ML-DFT-r2SCAN gives ScMg14In (space group P4/mmm) an elastic modulus c12 of 30 GPa. ML-DFT-r2SCAN gives Nb3O24Y11 (space group P1) an elastic modulus c12 of 107 GPa. ML-DFT-r2SCAN predicts that Au6InZr2 (space group C2/m) has an elastic modulus c12 of 121 GPa. ML-DFT-r2SCAN gives Ca2GeMg4Si2 (space group P6_1) an elastic modulus c12 of 24 GPa. ML-r²SCAN+rVV10 predicts that La3O6Y2Zn (space group C2/m) has an elastic modulus c12 of 75 GPa. ML-r²SCAN+rVV10 and r²SCAN gives CsCa2Pa7In14I28Cl19 (space group C2/m) an elastic modulus c12 of 9 GPa. ML-DFT-r2SCAN gives Cu3In6N8Sr18Ti4 (space group Cm) an elastic modulus c12 of 24 GPa. ML-r²SCAN+rVV10 gives Ta14H20Te6NiS4 (space group P-1) an elastic modulus c12 of 42 GPa.